Estimates for ideal, clean interfaces

Compound & Method & Remark & Result \\
\hline
MgTiO$_{3}$(01-12) with a CuSe$_{2}$(010) overlayer & ML-r²SCAN+rVV10 & this method failed a lab check: work of separation & separation work 0.5 J/m2 \\
TaSe$_{3}$(001) with a TiSb$_{2}$(112) overlayer & ML-r²SCAN+rVV10 & - & separation work 0.7 J/m2 \\
P6/mmm AlB2(0001) on Fd-3m C(110) & ML-r²SCAN+rVV10 & this method failed a lab check: work of separation & separation work 4.5 J/m2 \\
LiZn(100) with a NiB(010) overlayer & ML-r²SCAN+rVV10 & - & separation work 2.9 J/m2 \\
Ir$_{4}$Si$_{5}$(100) with a LaSn$_{3}$(100) overlayer & ML-r²SCAN+rVV10 & - & separation work 2.1 J/m2 \\
Fddd TiGe2(010) on F-43m ZnTe(111)B & ML-r²SCAN+rVV10 & this method failed a lab check: work of separation & separation work 0.8 J/m2 \\
I4/mmm Cs2HgO2(001) on Fm-3m KI(100) & ML-r²SCAN+rVV10 & - & separation work 0.2 J/m2 \\
ScAl$_{3}$(110) with a Co$_{2}$FeAl(100) overlayer & ML-r²SCAN+rVV10 & - & separation work 4.1 J/m2 \\
AlF$_{3}$(11-20) with a Mo$_{5}$Ge$_{3}$(110) overlayer & ML-r²SCAN+rVV10 & this method failed a lab check: work of separation & separation work 0.7 J/m2 \\
Nb$_{3}$B$_{2}$(110) with an YIr$_{2}$(110) overlayer & ML-r²SCAN+rVV10 & - & separation work 4.8 J/m2 \\
Fd-3m YIr2(110) on P63/mmc Tl(0001) & ML-r²SCAN+rVV10 & - & separation work 2.3 J/m2 \\
FeAl$_{3}$Si$_{2}$(110) with a LaRh(010) overlayer & ML-r²SCAN+rVV10 & - & separation work 2 J/m2 \\
CsPbF$_{3}$(100) with a CaIr$_{2}$P$_{2}$(10-10) overlayer & ML-r²SCAN+rVV10 & - & separation work 1 J/m2 \\
InN(10-10) with an YNbO$_{4}$(010) overlayer & ML-r²SCAN+rVV10 & - & separation work 0.8 J/m2 \\
Rh(111) on LaInO3(001) (orthorhombic perovskite structure) & ML-r²SCAN+rVV10 & this method failed a lab check: a work of adhesion's change between two substrates & ideal work of separation (W$_{sep}$) 1.9 J/m2 \\
R3m BaTiO3(11-20) on R-3c AlF3(10-14) & ML-r²SCAN+rVV10 & - & separation work 1.5 J/m2 \\
Cu$_{2}$GeTe$_{3}$(010) with a LaTe(100) overlayer & ML-r²SCAN+rVV10 & - & separation work 1 J/m2 \\
ZrSe$_{3}$(001) with a HfW$_{2}$(111) overlayer & ML-r²SCAN+rVV10 & this method failed a lab check: work of separation & separation work 3.3 J/m2 \\
R-3c TeO3(01-12) on Pmc21 ScAlN2(010) [wurtzite (10-10)] & ML-r²SCAN+rVV10 & - & separation work 3.3 J/m2 \\
Sn-terminated Ti$_{2}$SnC(0001) covered by Pd(111) & ML-r²SCAN+rVV10 & this method has passed no lab check, and failed one on pairs that react & ideal work of separation (W$_{sep}$) 3.7 J/m2 \\
Mg(0001) with a Ti$_{5}$Se$_{4}$(100) overlayer & ML-r²SCAN+rVV10 & - & separation work 0.6 J/m2 \\
BaHI(001) with a Na$_{2}$Se(110) overlayer & ML-r²SCAN+rVV10 & - & separation work 0.3 J/m2 \\
MoSi$_{2}$(001) with a PtSi(011) overlayer & ML-r²SCAN+rVV10 & - & separation work 2.4 J/m2 \\
Pa-3 PtAs2(100) on Fm-3m NaCl(100) & ML-r²SCAN+rVV10 & - & separation work 0.2 J/m2 \\
Ba(110) on TiSi(001) (FeB structure) & ML-r²SCAN+rVV10 & this method has passed no lab check, and failed one on pairs that react & ideal work of separation (W$_{sep}$) 1.5 J/m2 \\
AlNbO$_{4}$(20-1) with a SrO(100) overlayer & ML-r²SCAN+rVV10 & - & separation work 1.2 J/m2 \\
TmMg(110) with a Cr$_{5}$B$_{3}$(001) overlayer & ML-r²SCAN+rVV10 & - & separation work 3.8 J/m2 \\
Y$_{3}$Ge$_{5}$(001) with a Zr$_{2}$InN(0001) overlayer & ML-r²SCAN+rVV10 & - & separation work 3.6 J/m2 \\
Rh(001) on MoC(10−11) (tungsten carbide structure) & ML-r²SCAN+rVV10 & this method has passed no lab check, and failed one on pairs that react & ideal work of separation (W$_{sep}$) 5.2 J/m2 \\
Ti$_{2}$O(01-11) with a ZrRh$_{3}$(111) overlayer & ML-r²SCAN+rVV10 & - & separation work 4 J/m2 \\
LaN(100) with a SiGe(110) overlayer & ML-r²SCAN+rVV10 & - & separation work 1.3 J/m2 \\
Cmcm TlI(001) on P42/mnm ZnF2(110) & ML-r²SCAN+rVV10 & - & separation work 0.4 J/m2 \\